Estimates, from a fitted model

For each compound: ML-estimated bandgap [electronvolts]; ML-estimated thermal conductivity [W/(m K)]; ML-estimated average volume per atom [Å³ per atom]; ML-estimated highest zone-center phonon frequency [cm⁻¹]
KCdTe₃Tb: 1.76, 0.83, 34, 169
lutetium copper silver sulfide (LuCu₀.₉₅Ag₀.₀₅S₂): 2.54, 1.58, 20, 340
europium magnesium bismuth antimonide (EuMg₂Bi₁.₉₈Sb₀.₀₂): 0.28, 3.80, 31, 214
Ca₄As₂S₀.₀₆O₀.₉₄: 1.72, 1.95, 23, 418
Cs3Sr3CdBr11: 5.02, 0.419, 38, 192
AuSiB₆: 1.77, 18.7, 9.8, 1058
CrZn₂SO₇: 3.54, 2.14, 12.2, 1242
nickel tantalum oxide (Ni₃Ta₂O₈): 3.32, 4.23, 10.6, 831
gadolinium europium oxide (Gd₁.₈Eu₀.₂O₃): 4.67, 3.51, 15.6, 613
Ce₃Si₂Te₈Cl: 1.21, 0.62, 31, 396
Tl4V2Se11 (space group P-1): 1.07, 0.52, 27, 362
PNa₂Br₃O₁₁: 4.78, 1.28, 15.0, 980
strontium tin oxide (Sr₁₁Sn₁₀O₃₁) (space group I4/mmm): 4.06, 5.0, 13.2, 765
sodium potassium chloride (Na₀.₂₅K₀.₇₅Cl): 8.23, 3.34, 29, 179
NaRb0.19K1.81Sb (space group P63/mmc): 1.08, 0.98, 38, 185
BiGdP₂O₈: 5.05, 1.87, 12.9, 1100